{"compound": "Re4Ge2C3", "space_group": "R-3m, no. 166", "method": "ML-r2SCAN meta-GGA", "shear modulus G [GPa]": 158}
{"compound": "CaNb2V2O11", "space_group": "R-3m, no. 166", "method": "ML-r2SCAN meta-GGA", "shear modulus G [GPa]": 42.5}
{"compound": "Ru9Hf3B8", "space_group": "P-62m", "method": "ML-r2SCAN meta-GGA", "shear modulus G [GPa]": 140}
{"compound": "ScVN", "space_group": "P4/nmm, no. 129", "method": "ML-r2SCAN meta-GGA", "shear modulus G [GPa]": 112}
{"compound": "Li5MgSbTe2", "space_group": "Imm2", "method": "ML-r2SCAN+rVV10", "shear modulus G [GPa]": 20.1}
{"compound": "LiAg2Sb2Se", "space_group": "I4/mcm, no. 140", "method": "ML-r2SCAN meta-GGA", "shear modulus G [GPa]": 16.5}
{"compound": "KRbVNiO4", "space_group": "I-43m, no. 217", "method": "ML-r2SCAN+U", "shear modulus G [GPa]": 19.0}
{"compound": "Ti2MnIr", "space_group": "Fm-3m, no. 225", "method": "ML-r2SCAN meta-GGA", "shear modulus G [GPa]": 118}